# Predictions of a model fitted to DFT for known or invented materials (not calculations)

According to ML-r2SCAN+U and HSE06, MnTaWO6 (space group P42nm) has a static dielectric constant of 38.
At the ML-r²SCAN level, RhAl2 (space group Fm-3m, No. 225) shows a bulk modulus of 139 GPa.
At the ML-r2SCAN+U level, CrTa2O5 (space group P-1, No. 2) shows a predicted band gap of 0.4 eV.
At the ML-r²SCAN level, amorphous silicon tantalum aluminum oxynitride (Si0.81Ta0.1Al0.09O1.131N0.583) (remark: a learned potential made the glass) shows a predicted gap with tail states of 2.6 eV.
At the ML-r2SCAN and PBEsol+U level, SmPS4 (space group I41/acd) shows an electronic permittivity of 5.9.
According to ML-r2SCAN+U, NiTm3(MnO4)6 (space group P1) has a bulk modulus of 57 GPa.
At the ML-r2SCAN+rVV10 level, AlSiS3 (space group C2/m) (temperature: 300) shows a mean lattice thermal conductivity with one isotope of each element at 300 K by the Boltzmann equation in r2SCAN of 14 W/(m K).
At the ML-r2SCAN+rVV10 level, amorphous Sn44Ti20Y18In18 oxide (remark: a learned potential made the glass) shows a Young's modulus of 121 GPa.
According to ML-r²SCAN, the (10-1) surface of CuZnGeO4 (space group C2/m) has an ionization potential of 6.4 eV.
At the ML-r2SCAN+rVV10 with HSE06 band edges level, a Be (0001) coating on Ti-terminated orthorhombic perovskite-structured CaTiO3 (010) shows an electron barrier of 0.5 eV.
At the ML-r2SCAN+rVV10 with HSE06 band edges level, PtSe2 monolayer in contact with TiTe2 (remark: this method failed a lab check) shows an electron barrier of 0.9 eV.
At the ML-r²SCAN level, the W6OCl (10-11) surface (space group P-31c, No. 163) shows a surface energy of 1.3 J/m².
At the ML-r²SCAN level, Ba2CaCu15P6Pd3 (space group P2/m) shows a formation energy of -0.4 eV per atom.
According to ML-r2SCAN+rVV10 with HSE06 band edges, tetragonal AlInP2 (100) [zincblende (110)] deposited on cubic ZnGa2O4 (100) has a valence offset (film less substrate) of 2.8 eV.
According to ML-r2SCAN+rVV10 with HSE06 band edges, hexagonal AuSn (10-11) deposited on hexagonal CdS (11-20) (remark: this method failed a lab check) has an electron barrier of 0.5 eV.
At the ML-RPBE level, the Hf4Pd2Zn5 (100) surface (space group Pbam, No. 55) shows an adsorption energy of C by RPBE of 1.3 eV.
At the ML-r2SCAN on a learned potential's paths level, N migration by the interstitial mechanism in La3YGa4N8 (space group P21) (path: the easiest) shows a migration barrier of 1.2 eV.
At the ML-HSE06 + SOC level, ZnO/Al0.25Ga0.75N on GaN(10−10) (remark: this method failed a lab check) shows an electron barrier from the first layer into the second of 0.6 eV.
According to ML-r2SCAN+rVV10, amorphous La45Ta30Si14Ti11 oxide (remark: a learned potential made the glass) has a density of 6.2 g/cm³.
According to ML-r²SCAN, the Sr3Ga2O (130) surface (space group Cmcm, No. 63) has a work function of 2.6 eV.
According to ML-r²SCAN, the (31-2) surface of La5NbN6 (space group C2/m) has a work function of 1.7 eV.
At the ML-PBE0 level, LuZn3Hf3F21 (space group P42_12, No. 90) shows a static dielectric constant of 7.
At the ML-r²SCAN level, the Cs5PuO6 (131) surface (space group C2/m, No. 12) shows an adsorption energy of Cl by r2SCAN of -0.9 eV.
According to ML-r²SCAN, the V_Zr^{×} defect in Zr3PbO8 (space group Pca2_1, No. 29) (Zr-rich) has a formation energy of 14.8 eV.